Predictions of a model fitted to DFT for possibly hypothetical materials.

Calculations on the cubic VH2(111)/TiSi2-type RuAl2(001) interface with ML-r2SCAN+rVV10 with HSE06 band edges (remark: this method failed a lab check) yield a Schottky barrier to the conduction band of 0.70 eV.
With ML-r2SCAN+rVV10 with HSE06 band edges, we obtain for the cubic TaIr3(110)/cubic La2Hf2O7(110) interface (remark: this method failed a lab check) a Schottky barrier to the conduction band of 2.12 eV.
Calculations on the cubic YPt3(100)/tetragonal ZrO2(001) interface, fit 3 with ML-r2SCAN+rVV10 with HSE06 band edges (remark: this method failed a lab check) yield a Schottky barrier to the conduction band of 1.33 eV.
With ML-r2SCAN+rVV10 with HSE06 band edges, we obtain for the ε-Cu15Si4(100)/cubic CaS(100) interface (remark: this method failed a lab check) a Schottky barrier to the conduction band of 1.01 eV.
Calculations on the hexagonal Sc5Ge3(0001)/cubic MgAl2O4(100) interface with ML-r2SCAN+rVV10 with HSE06 band edges (remark: this method failed a lab check) yield a Schottky barrier to the conduction band of 2.32 eV.
With ML-r2SCAN+rVV10 with HSE06 band edges, we obtain for Im-3m Nb(110) on Cmce FeSi2(110) (remark: this method failed a lab check) a Schottky barrier to the conduction band of 1.07 eV.
Calculations on Pm-3m LuMg(111) on R-3 BaSnF6(11-20), fit 2 with ML-r2SCAN+rVV10 with HSE06 band edges (remark: this method failed a lab check) yield a Schottky barrier to the conduction band of 0.39 eV.
With ML-r2SCAN+rVV10 with HSE06 band edges, we obtain for I41/amd YSi2(001) on R3c LiTaO3(11-20) (remark: this method failed a lab check) a Schottky barrier to the conduction band of 0.74 eV.
With ML-r2SCAN+rVV10 with HSE06 band edges, we obtain for Fm-3m Pd(111) on P-3c1 Mg4Nb2O9(0001) (remark: this method failed a lab check) a Schottky barrier to the conduction band of 2.63 eV.
With ML-r2SCAN+rVV10 with HSE06 band edges, we obtain for the hexagonal Nb5N6(0001)/rhombohedral Bi2Te2Se(0001) interface (remark: this method failed a lab check) a Schottky barrier to the conduction band of -1.01 eV.
With ML-r2SCAN+rVV10 with HSE06 band edges, we obtain for the rhombohedral Bi(01-12)/trigonal BaMg2As2(0001) interface (remark: this method failed a lab check) a Schottky barrier to the conduction band of 0.93 eV.
Calculations on Pnma Cr3C2(001) on P63/mmc WS2(0001) with ML-r2SCAN+rVV10 with HSE06 band edges (remark: this method failed a lab check) yield a Schottky barrier to the conduction band of 0.64 eV.
With ML-r2SCAN+rVV10 with HSE06 band edges, we obtain for the L12 VRh3(100)/orthorhombic SrGa2Te4(010) interface (remark: this method failed a lab check) a Schottky barrier to the conduction band of -0.22 eV.
With ML-r2SCAN+rVV10 with HSE06 band edges, we obtain for Fd-3m LaRu2(111) on Pm-3m Ca3BiN(100), fit 3 (remark: this method failed a lab check) a Schottky barrier to the conduction band of 0.59 eV.
With ML-r2SCAN+rVV10 with HSE06 band edges, we obtain for Pm-3m MgPd(100) on I4/m Ga2Te5(121) (remark: this method failed a lab check) a Schottky barrier to the conduction band of 0.69 eV.
Calculations on Pmmn CuTe(001) on Fm-3m PoO2(111) with ML-r2SCAN+rVV10 with HSE06 band edges (remark: this method failed a lab check) yield a Schottky barrier to the conduction band of 0.39 eV.
Calculations on the hexagonal Tm(0001)/monoclinic ZrSe3(001) interface with ML-r2SCAN+rVV10 with HSE06 band edges (remark: this method failed a lab check; 4f levels left out) yield a Schottky barrier to the conduction band of -0.07 eV.
With ML-r2SCAN+rVV10 with HSE06 band edges, we obtain for Cmcm BaPd(010) on R-3m RbNdO2(0001) (remark: this method failed a lab check; 4f levels left out) a Schottky barrier to the conduction band of 3.53 eV.
Calculations on P213 CoSi(110) on P42/mnm SnO2(100) with ML-r2SCAN+rVV10 with HSE06 band edges (remark: this method failed a lab check) yield a Schottky barrier to the conduction band of -0.33 eV.
Calculations on P42/mnm TaO2(100) on Pm-3m SrTiO3(100), fit 2 with ML-r2SCAN+rVV10 with HSE06 band edges (remark: this method failed a lab check) yield a Schottky barrier to the conduction band of 0.10 eV.
Calculations on the body-centered tetragonal In(101)/cubic GaSb(110) interface with ML-r2SCAN+rVV10 with HSE06 band edges (remark: this method failed a lab check) yield a Schottky barrier to the conduction band of 0.59 eV.
With ML-r2SCAN+rVV10 with HSE06 band edges, we obtain for the hexagonal HfB2(0001)/orthorhombic SrSnO3(010) interface (remark: this method failed a lab check) a Schottky barrier to the conduction band of -0.03 eV.
With ML-r2SCAN+rVV10 with HSE06 band edges, we obtain for Fm-3m Cu(111) on Aea2 Si2CN4(100) (remark: this method failed a lab check) a Schottky barrier to the conduction band of 3.36 eV.
With ML-r2SCAN+rVV10 with HSE06 band edges, we obtain for the tetragonal Nb5Te4(110)/M'-GdTaO4(001) interface (remark: this method failed a lab check; 4f levels left out) a Schottky barrier to the conduction band of 1.03 eV.